ML estimates for materials that may not exist (not simulated directly).

| compound | theory | remark | effective metal work function [eV] |
|---|---|---|---|
| V3Nb on amorphous ZrO2 | ML-r2SCAN | a learned potential made the glass; this method failed a lab check | 3.9 |
| BaGa gate on a-ZrO<sub>2</sub> | ML-r2SCAN | a learned potential made the glass; this method failed a lab check | 3.5 |
| crystalline Pt<sub>3</sub>Nb gate on a-Al<sub>2</sub>O<sub>3</sub> | ML-r2SCAN | a learned potential made the glass; this method failed a lab check | 5.0 |
| largely disordered LaRe gate on a-SiO<sub>2</sub> | ML-r2SCAN | a learned potential made the glass; this method failed a lab check | 2.9 |
| AgHf gate on a-SiO<sub>2</sub> | ML-r2SCAN | a learned potential made the glass; this method failed a lab check | 3.8 |
| crystalline HfTaN<sub>2</sub> gate on a-HfSiO<sub>4</sub>, interfacial oxygen 7 nm⁻² | ML-r2SCAN | a learned potential made the glass; this method failed a lab check | 4.8 |
| crystalline TiW gate on a-Al<sub>2</sub>O<sub>3</sub> | ML-r2SCAN | a learned potential made the glass; this method failed a lab check | 4.1 |
| OsIr gate on a-SiO<sub>2</sub> | ML-r2SCAN | a learned potential made the glass; this method failed a lab check | 4.7 |
| TcNb gate on a-ZrO<sub>2</sub> | ML-r2SCAN | a learned potential made the glass; this method failed a lab check | 4.0 |
| crystalline LuN on amorphous ZrO2 with 4.5 O/nm² between them | ML-r2SCAN | a learned potential made the glass; this method failed a lab check | 4.0 |
| crystalline Cr<sub>3</sub>W gate on a-Al<sub>2</sub>O<sub>3</sub>, interfacial oxygen 2 nm⁻² | ML-r2SCAN | a learned potential made the glass; this method failed a lab check | 4.2 |
| crystalline ZrTiC<sub>2</sub> gate on a-ZrO<sub>2</sub> | ML-r2SCAN | a learned potential made the glass; this method failed a lab check | 4.6 |
| TaTi on amorphous HfO2 | ML-r2SCAN | a learned potential made the glass; this method failed a lab check | 3.6 |
| Be<sub>3</sub>W gate on a-HfO<sub>2</sub>, interfacial oxygen 4.5 nm⁻² | ML-r2SCAN | a learned potential made the glass; this method failed a lab check | 3.8 |
| crystalline Ag<sub>3</sub>Zr gate on a-Al<sub>2</sub>O<sub>3</sub>, interfacial oxygen 7 nm⁻² | ML-r2SCAN | a learned potential made the glass; this method failed a lab check | 4.7 |
| crystalline TaY gate on a-HfO<sub>2</sub> | ML-r2SCAN | a learned potential made the glass; this method failed a lab check | 3.4 |
| crystalline Mo<sub>3</sub>Ni gate on a-HfO<sub>2</sub>, interfacial oxygen 7 nm⁻² | ML-r2SCAN | a learned potential made the glass; this method failed a lab check | 4.6 |
| GaW on amorphous ZrO2 | ML-r2SCAN | a learned potential made the glass; this method failed a lab check | 4.0 |
| crystalline Rh<sub>3</sub>Pt gate on a-HfSiO<sub>4</sub>, interfacial oxygen 2 nm⁻² | ML-r2SCAN | a learned potential made the glass; this method failed a lab check | 5.7 |
| crystalline Zr<sub>3</sub>Mg gate on a-Al<sub>2</sub>O<sub>3</sub>, interfacial oxygen 2 nm⁻² | ML-r2SCAN | a learned potential made the glass; this method failed a lab check | 3.5 |
| NbSc gate on a-ZrO<sub>2</sub> | ML-r2SCAN | a learned potential made the glass; this method failed a lab check | 3.6 |
| Re3Mo on amorphous SiO2 | ML-r2SCAN | a learned potential made the glass; this method failed a lab check | 4.1 |
| largely disordered Ba3Nb on amorphous Al2O3 | ML-r2SCAN | a learned potential made the glass; this method failed a lab check | 3.1 |
| crystalline Ni3Tc on amorphous Al2O3 | ML-r2SCAN | a learned potential made the glass; this method failed a lab check | 4.8 |
| largely disordered MgRu gate on a-Al<sub>2</sub>O<sub>3</sub> | ML-r2SCAN | a learned potential made the glass; this method failed a lab check | 3.6 |
| AuNi gate on a-HfSiO<sub>4</sub>, interfacial oxygen 7 nm⁻² | ML-r2SCAN | a learned potential made the glass; this method failed a lab check | 6.2 |
| Tl3Ni on amorphous HfO2 with 4.5 O/nm² between them | ML-r2SCAN | a learned potential made the glass; this method failed a lab check | 4.8 |
| Sb<sub>3</sub>Si gate on a-Al<sub>2</sub>O<sub>3</sub>, interfacial oxygen 7 nm⁻² | ML-r2SCAN | a learned potential made the glass; this method failed a lab check | 5.1 |
| largely disordered PtY on amorphous HfO2 | ML-r2SCAN | a learned potential made the glass; this method failed a lab check | 3.5 |
| RhZr gate on a-ZrO<sub>2</sub> | ML-r2SCAN | a learned potential made the glass; this method failed a lab check | 3.8 |
| Ru<sub>3</sub>Nb gate on a-SiO<sub>2</sub> | ML-r2SCAN | a learned potential made the glass; this method failed a lab check | 4.2 |
| AgCd gate on a-ZrO<sub>2</sub> | ML-r2SCAN | a learned potential made the glass; this method failed a lab check | 3.9 |